{"compound": "TmFe2Ge2", "space_group": "I4/mmm, No. 139", "method": "ML-DFT-r2SCAN", "figure of merit ρ_0λ [×10⁻¹⁶ Ω m²]": 19.1}
{"compound": "La3Al2Co2P4", "space_group": "P-3m1", "method": "ML-DFT-r2SCAN", "figure of merit ρ_0λ [×10⁻¹⁶ Ω m²]": 32.7}
{"compound": "BaAl2InP", "space_group": "Cmcm, No. 63", "method": "ML-DFT-r2SCAN", "figure of merit ρ_0λ [×10⁻¹⁶ Ω m²]": 63.0}
{"compound": "Ti2Al3Si", "space_group": "P-3m1, No. 164", "method": "ML-DFT-r2SCAN", "figure of merit ρ_0λ [×10⁻¹⁶ Ω m²]": 18.0}
{"compound": "HfZr4Rh", "space_group": "C2/m, No. 12", "method": "ML-DFT-r2SCAN", "figure of merit ρ_0λ [×10⁻¹⁶ Ω m²]": 16.4}
{"compound": "MoMgFe6", "space_group": "P4/mmm", "method": "ML-DFT-r2SCAN", "figure of merit ρ_0λ [×10⁻¹⁶ Ω m²]": 18.0}
{"compound": "LaRh", "space_group": "Pm-3m, No. 221", "method": "ML-DFT-r2SCAN", "figure of merit ρ_0λ [×10⁻¹⁶ Ω m²]": 20.1}
{"compound": "Cu2Cr3NbS8", "space_group": "R3m, No. 160", "method": "ML-DFT-r2SCAN", "figure of merit ρ_0λ [×10⁻¹⁶ Ω m²]": 81}
{"compound": "Fe4NiGa2", "space_group": "R-3m, No. 166", "method": "ML-DFT-r2SCAN", "figure of merit ρ_0λ [×10⁻¹⁶ Ω m²]": 9.9}
{"compound": "ZrNb3N2", "space_group": "Fmm2, No. 42", "method": "ML-DFT-r2SCAN", "figure of merit ρ_0λ [×10⁻¹⁶ Ω m²]": 15.0}
{"compound": "V12ZnSiSnRu", "space_group": "Cmm2, No. 35", "method": "ML-DFT-r2SCAN", "figure of merit ρ_0λ [×10⁻¹⁶ Ω m²]": 16.8}
{"compound": "Ti6Y5Ga", "space_group": "Immm, No. 71", "method": "ML-DFT-r2SCAN", "figure of merit ρ_0λ [×10⁻¹⁶ Ω m²]": 41.2}
{"compound": "NiPtGa4", "space_group": "P2_1/m, No. 11", "method": "ML-DFT-r2SCAN", "figure of merit ρ_0λ [×10⁻¹⁶ Ω m²]": 10.7}
{"compound": "Sr2Ir2Zn2B", "space_group": "C2/m, No. 12", "method": "ML-DFT-r2SCAN", "figure of merit ρ_0λ [×10⁻¹⁶ Ω m²]": 21.6}
{"compound": "Ca2ZnIn3", "space_group": "Pmm2, No. 25", "method": "ML-DFT-r2SCAN", "figure of merit ρ_0λ [×10⁻¹⁶ Ω m²]": 16.1}
{"compound": "Y4Pt3Sn", "space_group": "I-42d", "method": "ML-DFT-r2SCAN", "figure of merit ρ_0λ [×10⁻¹⁶ Ω m²]": 25.2}